Wherever a method is named below, the value is a machine-learned estimate of what it would give, not a calculation or measurement. Some random noise has been added.

The binding energy (positive if they attract) (between neutral defects) for the Au_{B}-C_{i} associate in cubic boron arsenide, according to ML-estimated HSE06, is about 1.06 eV.
In the case of a film of Pt(001) on Hf-terminated orthorhombic perovskite-structured SrHfO₃(010) with 3/4 ML of hydrogen at the interface (remark: this method failed a lab check: a work of adhesion's change between two substrates), the work of separation from ML-estimated r2SCAN+rVV10 is about 1.01 J/m^2.
The interstitial trapping energy (energy before capture minus energy after, neutral charge states throughout) that ML-estimated HSE06 assigns to an interstitial zinc atom bound to a vacancy whose nearest neighbours include one B in diamond-cubic Ge (Fd-3m) is 4.9 eV.
For the binding energy (positive if they attract) (between neutral defects) for V_Si–Ag_Si in zincblende SiGe (ordered mixed crystal), the ML-estimated HSE06 value is 1.7 eV.
